At the ML-r2SCAN+rVV10 with HSE06 band edges level, Fm-3m PbTe(111) on I4/mmm Sr2TiO4(001) shows a valence offset (film less substrate) of 1.9 eV. At the ML-r2SCAN+rVV10 with HSE06 band edges level, cubic carbon (110)/orthorhombic barium titanate (100), fit 2 shows a valence offset (film less substrate) of 1.5 eV. At the ML-r2SCAN+rVV10 with HSE06 band edges level, 2H-AgAlO2 (11-20)/cubic rubidium calcium fluoride (110), fit 3 shows a valence offset (film less substrate) of 3.7 eV. At the ML-r2SCAN+rVV10 with HSE06 band edges level, monoclinic indium tantalate (110)/tetragonal copper indium diselenide (110) shows a valence offset (film less substrate) of -2.8 eV. According to ML-r2SCAN+rVV10 with HSE06 band edges, hexagonal potassium phosphide (0001)/cubic barium stannate (100) has a valence offset (film less substrate) of 2.3 eV. At the ML-r2SCAN+rVV10 with HSE06 band edges level, P63/mmc CuAlO2(10-10) on P-4m2 InGaSb2(100) [zincblende (110)] shows a valence offset (film less substrate) of -1.8 eV. According to ML-r2SCAN+rVV10 with HSE06 band edges, rhombohedral RbPrSe2 (10-14)/hexagonal molybdenum ditelluride (0001) (remark: 4f levels left out) has a valence offset (film less substrate) of 0.0 eV. According to ML-r2SCAN+rVV10 with HSE06 band edges, rhombohedral germanium telluride (11-20)/cubic cobalt aluminate (100) has a valence offset (film less substrate) of 2.6 eV.